# Properties predicted by machine learning for possibly hypothetical materials (not simulated directly)

Compound  Space group  Theory  Maximum thin-film energy harvesting figure of merit [GPa]
BiMg2Se3F  P1  ML-r²SCAN  3.12
GaKO$_{2}$  I222, no. 23  ML-r2SCAN and HSE06  5.22
HgLi$_{2}$O$_{4}$Si  Pmn2$_{1}$, no. 31  ML-r²SCAN  10.14
CSn  F$\bar{4}$3m, no. 216  ML-r²SCAN  0.15
Gd$_{4}$O$_{7}$Sn  Pmn2$_{1}$, no. 31  ML-r²SCAN  5.98
Mn4Zr3TiO12  Cm  ML-r²SCAN  9.67
CdSe  F$\bar{4}$3m, no. 216  ML-r2SCAN+rVV10 and r2SCAN  0.72
CuFO$_{4}$Y$_{2}$  P$\bar{6}$m2, no. 187  ML-r²SCAN  0.27